Surrogate-model predictions

Formula, Symmetry, System, Method, Remark, Result
monoclinic HfO₂, P2₁/c, Nb_Hf-Nb_Hf associate, ML-estimated HSE06, -, pair binding energy for Nb_Hf⁰ + Nb_Hf⁺¹ -> (Nb_Hf–Nb_Hf)⁺¹ (energy released on pairing) 0.11 eV
θ-Al₂O₃, -, "migration of the Nb interstitial, q = +1", ML-predicted r²SCAN, -, migration barrier 0.74 eV
HfZrO₄, Pc, "Ge_Hf-Si_Hf associate, an ordered alloy", estimated HSE06, shallow levels aren't counted, (0/−2) level relative to the valence band maximum 4.2 eV
monoclinic ZrO₂, P2₁/c, C_O-Naᵢ associate, ML-HSE06, -, pair binding energy for C_O⁺³ + Naᵢ⁺¹ -> (C_O–Naᵢ)⁺⁴ (energy released on pairing) -0.39 eV